# Neural-network predictions

[ML-r2SCAN and HSE06] lanthanum oxysulphide (space group #164): ε_inf = 4.57
[ML-r²SCAN] PdLaF₆ (space group #225): predicted band-gap energy = 0.47 eV
[ML-HSE] K2PdO2 (space group Immm), Gd on Pd's site (remark: further charges may be stable; 4f levels left out): donor level (+/0) above E_v = 2.04 eV
[ML-r²SCAN] amorphous Ca51Al33Si16 oxide (remark: a learned potential made the glass): ε(0) = 10.1
[ML-r²SCAN] SrHfNO5 (space group Cmcm): predicted band-gap energy = 0.47 eV
[ML-r2SCAN+U] YLuO₃ (space group #33), (010) facet: ionization potential (IP) = 5.57 eV
[ML-r²SCAN] Ge2PbC2N6 (space group Pnma): hole effective mass = 1.42 m0
[ML-r2SCAN+rVV10 with HSE06 band edges] P63/mmc MnTe(0001) on P42/mnm TiO2(110): valence band offset of MnTe with respect to TiO₂ = 2.68 eV
[ML-HSE] CrO3 (space group Ama2), F on O's site (remark: further charges may be stable): donor level (+/0) above E_v = 1.39 eV
[ML-r2SCAN with HSE06 band edges] ZnO (space group Fm-3m), C on O's site (remark: further charges may be stable): acceptor level (0/−) above E_v = 1.98 eV
[ML-RPBE] Cu₄Zr₉Sm₁₁ (space group #65), (010) facet: O adsorption energy (RPBE) = -2.99 eV
[ML-r²SCAN] Pt₇Sr₃K₂S₁₄ (space group #11), T/K = 300: isotopically pure κ_ph = 1.18 W/mK
[ML-r²SCAN] a-SiO₂/a-HfO₂ heterostructure with a ternary oxide interlayer of 75 cation% Mo and 25 cation% Zr (remark: a learned potential made the glass; this method failed a lab check; the HfO2 is largely crystalline): threshold voltage shift = -0.212 V
[ML-r²SCAN] Mn (space group I-43m), dilute Se solute: solution energy relative to the elemental solute = -0.27 eV
[ML-RPBE] CuRh5 (space group Cmmm), (131) surface: S adsorption energy (RPBE) = -1.89 eV
[ML-r2SCAN+rVV10] MgCo₂Se₄ bilayer (remark: this method failed a lab check): work of adhesion (W_ad) = 0.387 J m⁻²
[ML-r²SCAN] Ta2Mn6CoNi27 (space group P4/mmm): G = 104 GPa
[ML-r2SCAN+rVV10] film of hexagonal Mg(0001) on monoclinic SrBi₂O₄(100), coincidence cell 2 (remark: this method failed a lab check): ideal work of separation (W_sep) = 0.41 J m⁻²
[ML-r²SCAN] CrVTi₃ (space group #160): predicted band-gap energy = 0.00 eV
[ML-r2SCAN+U and HSE06] ScMn3SeO3F7 (space group P21/c): ε_s = 8.1
[ML-r²SCAN] magnesium selenate (space group #13), (010) facet: ionization potential (IP) = 7.87 eV
[ML-r2SCAN+rVV10] dilithium oxalate (space group #7): E_f = -1.71 eV per atom
[ML-r2SCAN+rVV10] glassy Pb₃₈.₁La₉.₅O₅₂.₄ (remark: a learned potential made the glass): energy of formation from the elements = -1.72 eV per atom
[ML-r2SCAN+rVV10] CaNa₄Sb₂ (space group #11), (001) facet: specific surface energy = 0.44 J m⁻²
[ML-r2SCAN+rVV10] monolayer WSSe (Se side down) on a NiTe₂ electrode: unrelaxed work of separation W_sep = 0.30 J m⁻²
[ML-r2SCAN+rVV10] aluminum monophosphide (space group #186), (213̄0) facet, from the bulk band edges: ionization potential (IP) = 5.89 eV
[ML-r2SCAN, quasi-harmonic to first order] CaBiO₃ (space group #146): average linear CTE at 300 K (r2SCAN) = 8.3 ppm/°C
[ML-r²SCAN] Pd₃PtNb₂ (space group #156): predicted band-gap energy = 0.00 eV
[ML-r²SCAN] Zr2Ti4Zn3Pd18 (space group F-43m): free-carrier plasma frequency = 2.40 eV
[ML-r²SCAN] AlLuSeS₂ (space group #160): E_f = -1.67 eV per atom
[ML-r2SCAN with HSE06's shift] glassy W₂₃.₂Hf₅.₄O₅₂.₈N₁₈.₅ (remark: a learned potential made the glass; this method failed a lab check): predicted optical band gap E_g from the Tauc plot = 3.31 eV
[ML-r2SCAN+rVV10 with HSE06 band edges] monolayer SnS₂ on an Au(110) electrode (remark: this method failed a lab check): E_c − E_F at the interface = 0.16 eV